Machine-learning estimates, not calculations

| compound | space group | system | method | remark | result |
|---|---|---|---|---|---|
| InGaZnO4 | P2/m | nearest-neighbor pair of a Zn_Ga substitution and silver substituting for gallium, an ordered alloy | ML-HSE06 | shallow levels aren't counted | -1/-2 level below the conduction band minimum 1.69 eV |
| α-quartz silicon dioxide | P3_221, No. 154 | gallium-for-silicon substitution neighboring vanadium at an interstitial site | ML-predicted HSE06 | shallow levels aren't counted | (1−/2−) double acceptor level below the conduction band 0.22 eV |
| wurtzite GaN | P63mc | single Li interstitial immediately neighbouring one F atom in place of a host N atom | surrogate HSE06 | shallow levels aren't counted | +3/+1 transition level relative to the CBM (downward) 1.24 eV |
| Hf0.5Zr0.5O2 in hafnia's polar orthorhombic form, with Hf and Zr in alternate (001) planes | - | S on O's site next to Te on O's site | ML-estimated HSE06 | shallow levels aren't counted | transition level below conduction band (0/-2) 0.4 eV |
| wurtzite AlN | - | Fe_Al-O_N pair | surrogate HSE06 | shallow levels aren't counted | ε(0/-2) measured down from the conduction band edge 0.18 eV |